{"compound": "La8Hf16AlMo7RuO7", "space_group": "Pmm2, #25", "method": "ML-r2SCAN", "mean imaginary part of the interband dielectric function from 800 to 2500 nm": 33.8}
{"compound": "SrZnSn5", "space_group": "Pbam, #55", "method": "ML-r2SCAN", "mean imaginary part of the interband dielectric function from 800 to 2500 nm": 69.3}
{"compound": "Ba2RhAgC", "space_group": "P4/mmm", "method": "ML-r2SCAN", "mean imaginary part of the interband dielectric function from 800 to 2500 nm": 9.9}
{"compound": "PtAgTe6", "space_group": "P4/mmm, #123", "method": "ML-r2SCAN", "mean imaginary part of the interband dielectric function from 800 to 2500 nm": 63.1}
{"compound": "ScTaBe6Mo", "space_group": "R3m, #160", "method": "ML-r2SCAN", "mean imaginary part of the interband dielectric function from 800 to 2500 nm": 43.5}
{"compound": "Zn4Cu2Pd3Au3", "space_group": "Immm, #71", "method": "ML-r2SCAN", "mean imaginary part of the interband dielectric function from 800 to 2500 nm": 31.9}
{"compound": "Hf4C2O", "space_group": "C2/m", "method": "ML-r2SCAN", "mean imaginary part of the interband dielectric function from 800 to 2500 nm": 23.9}
{"compound": "Mn6Nb3Pd3Rh2W", "space_group": "P4/mmm, #123", "method": "ML-r2SCAN", "mean imaginary part of the interband dielectric function from 800 to 2500 nm": 45.2}
{"compound": "ordered Hf0.75Zr0.25Ni", "space_group": "R-3m, #166", "method": "ML-r2SCAN", "mean imaginary part of the interband dielectric function from 800 to 2500 nm": 42.3}
{"compound": "V6Hf5Mo", "space_group": "Immm", "method": "ML-r2SCAN", "mean imaginary part of the interband dielectric function from 800 to 2500 nm": 37.7}
{"compound": "In2V3Se6", "space_group": "P-6m2", "method": "ML-r²SCAN+rVV10", "mean imaginary part of the interband dielectric function from 800 to 2500 nm": 15.3}
{"compound": "PrOsCuSi2", "space_group": "I-4m2, #119", "method": "ML-r2SCAN", "mean imaginary part of the interband dielectric function from 800 to 2500 nm": 36.0}
{"compound": "Ca2Co2O7", "space_group": "Fd-3m, #227", "method": "ML-r2SCAN", "mean imaginary part of the interband dielectric function from 800 to 2500 nm": 14.5}
{"compound": "YIrCu", "space_group": "Imma, #74", "method": "ML-r2SCAN", "mean imaginary part of the interband dielectric function from 800 to 2500 nm": 41.9}
{"compound": "PdAg2Ti", "space_group": "F-43m, #216", "method": "ML-r2SCAN", "mean imaginary part of the interband dielectric function from 800 to 2500 nm": 36.1}
{"compound": "PrNiB4", "space_group": "Pbam, #55", "method": "ML-r2SCAN", "mean imaginary part of the interband dielectric function from 800 to 2500 nm": 27.2}
{"compound": "Ba3Rh4Ru4", "space_group": "R-3m, #166", "method": "ML-r2SCAN", "mean imaginary part of the interband dielectric function from 800 to 2500 nm": 52.1}
{"compound": "MgNb3Si2RhW6", "space_group": "P4mm", "method": "ML-r2SCAN", "mean imaginary part of the interband dielectric function from 800 to 2500 nm": 46.6}
{"compound": "Ca6TaV2Sn9Pd12", "space_group": "P-4m2, #115", "method": "ML-r2SCAN", "mean imaginary part of the interband dielectric function from 800 to 2500 nm": 37.8}
{"compound": "Ca4La6Mg5Cu30", "space_group": "Cm, #8", "method": "ML-r2SCAN", "mean imaginary part of the interband dielectric function from 800 to 2500 nm": 52.2}
{"compound": "BaPtGe2Si", "space_group": "P-1, #2", "method": "ML-r2SCAN", "mean imaginary part of the interband dielectric function from 800 to 2500 nm": 31.7}
{"compound": "Sc2In15Sn2", "space_group": "P1", "method": "ML-r2SCAN", "mean imaginary part of the interband dielectric function from 800 to 2500 nm": 90.4}
{"compound": "ScHfNi2Sn2", "space_group": "P3m1, #156", "method": "ML-r2SCAN", "mean imaginary part of the interband dielectric function from 800 to 2500 nm": 13.4}
{"compound": "AgLi4SnSe8", "space_group": "R3m, #160", "method": "ML-r²SCAN+rVV10", "mean imaginary part of the interband dielectric function from 800 to 2500 nm": 8.5}
{"compound": "MnCo3Al2", "space_group": "P4/mmm", "method": "ML-r2SCAN", "mean imaginary part of the interband dielectric function from 800 to 2500 nm": 28.3}
{"compound": "Nb4ON3", "space_group": "Pm-3m, #221", "method": "ML-r2SCAN", "mean imaginary part of the interband dielectric function from 800 to 2500 nm": 48.2}
{"compound": "La4Hf3Mn8Al4Ag", "space_group": "R-3m, #166", "method": "ML-r2SCAN", "mean imaginary part of the interband dielectric function from 800 to 2500 nm": 42.5}
{"compound": "NiRh2InC", "space_group": "P4/mmm, #123", "method": "ML-r2SCAN", "mean imaginary part of the interband dielectric function from 800 to 2500 nm": 27.8}
{"compound": "AcLa7Ga4Ni4O4", "space_group": "P21/m", "method": "ML-r2SCAN", "mean imaginary part of the interband dielectric function from 800 to 2500 nm": 24.8}
{"compound": "Ba6IrPt", "space_group": "R-3, #148", "method": "ML-r2SCAN", "mean imaginary part of the interband dielectric function from 800 to 2500 nm": 19.9}
{"compound": "HfCuAl", "space_group": "P63mc", "method": "ML-r2SCAN", "mean imaginary part of the interband dielectric function from 800 to 2500 nm": 30.7}
{"compound": "Ge3AuZn", "space_group": "P-1, #2", "method": "ML-r2SCAN", "mean imaginary part of the interband dielectric function from 800 to 2500 nm": 30.4}